GaNb₆Se₈ [No. 220]
functional: ML-PBEsol
shear modulus μ: 55 GPa

Zr2Sc2Zn2AsP [P4/mmm]
functional: ML-r2SCAN+D4
shear modulus μ: 58 GPa

BaSrNiZn [No. 160]
functional: ML-r2SCAN
shear modulus μ: 7.9 GPa

K₇Mo₁₂Se₁₆ [No. 1]
functional: ML-r2SCAN
shear modulus μ: 13.7 GPa

Ba₂Sr₄Ni₃Ge₆Pt₆ [No. 2]
functional: ML-r2SCAN
shear modulus μ: 26.8 GPa

Sc₈SiTe₁₂ [No. 164]
functional: ML-r2SCAN+rVV10
shear modulus μ: 23.7 GPa

La4CSe2S [P2/m]
functional: ML-r2SCAN+rVV10
shear modulus μ: 45.8 GPa

Gd₂Y₂₄Ag₂Po₉Se₃O₂₈ [No. 123]
functional: ML-r2SCAN
shear modulus μ: 39.8 GPa

HfTaTiSeClO [No. 187]
functional: ML-r2SCAN
shear modulus μ: 39.0 GPa

Cr₃Fe₂Rh₃ [No. 22]
functional: ML-r2SCAN
shear modulus μ: 81 GPa

Ba6Zr5TiO18 [Cmmm]
functional: ML-r2SCAN
shear modulus μ: 104 GPa

LaY₆WSi₈O₂₈ [No. 1]
functional: ML-r2SCAN
shear modulus μ: 54 GPa